Estimated by a model fitted to DFT

Q: What does ML-estimated r2SCAN+rVV10 give for Im-3m Fe(110) on Pm-3m HoRh(110)?
A: The work of separation is 3.43 J/m².

Q: What does ML-estimated r2SCAN+rVV10 give for the 3C-Ag (111)/A15 Nb3Au (110) interface?
A: The work of separation is 2.93 J/m².

Q: What does ML-estimated r2SCAN+rVV10 give for the hexagonal dihafnium sulfide (0001)/cubic spinel zinc thioaluminate (111) interface (remark: this method failed a lab check: work of separation)?
A: The work of separation is 2.71 J/m².

Q: What does ML-estimated r2SCAN+rVV10 give for the AgMg (110)/Sr-terminated strontium hafnate (101) (orthorhombic perovskite type) interface (remark: this method failed a lab check: a work of adhesion's change between two substrates)?
A: The work of separation is 0.74 J/m².

Q: What does ML-estimated r2SCAN+rVV10 give for the orthorhombic Cu2SnTe3 (121)/cubic thorium mononitride (100) interface?
A: The work of separation is 1.61 J/m².

Q: What does ML-estimated r2SCAN+rVV10 give for P4/mmm FePt(101) on Pnma MgB4(001) (remark: this method failed a lab check: work of separation)?
A: The work of separation is 2.86 J/m².

Task: estimate the ML-estimated r2SCAN+rVV10 result for C2/m CoGe(001) on F-43m AlSb(110) (remark: this method failed a lab check: work of separation).
Answer: work of separation 2.14 J/m²

Q: What does ML-estimated r2SCAN+rVV10 give for the rhombohedral sodium yttrium sulfide (10-14)/t-HfO2 (001) interface?
A: The work of separation is 0.74 J/m².

Q: What does ML-estimated r2SCAN+rVV10 give for the tetragonal iron platinum (001)/tetragonal diplatinum silicide (101) interface?
A: The work of separation is 3.48 J/m².

Task: estimate the ML-estimated r2SCAN+rVV10 result for the orthorhombic BaPd (010)/tetragonal tin dioxide (100) interface (remark: this method failed a lab check: work of separation).
Answer: work of separation 1.36 J/m²

Task: estimate the ML-estimated r2SCAN+rVV10 result for the MgCu2-type ZrW2 (100)/tetragonal niobium arsenide (001) interface.
Answer: work of separation 4.54 J/m²

Q: What does ML-estimated r2SCAN+rVV10 give for the CuAu (101)/lanthanum indate (100) (orthorhombic perovskite type) interface (remark: this method failed a lab check: a work of adhesion's change between two substrates)?
A: The work of separation is 1.17 J/m².

Q: What does ML-estimated r2SCAN+rVV10 give for P-3m1 Sb2Te(0001) on I41/amd Sn(101)?
A: The work of separation is 0.55 J/m².

Task: estimate the ML-estimated r2SCAN+rVV10 result for the body-centered cubic sodium (110)/trigonal zirconium ditelluride (0001) interface.
Answer: work of separation 0.99 J/m²

Task: estimate the ML-estimated r2SCAN+rVV10 result for the hexagonal cadmium sulfide (11-20)/monoclinic hafnium oxide (111) interface.
Answer: work of separation 0.59 J/m²

Task: estimate the ML-estimated r2SCAN+rVV10 result for Pnma SrCaGe(001) on Pmc21 AlGaN2(100) [wurtzite (11-20)].
Answer: work of separation 1.19 J/m²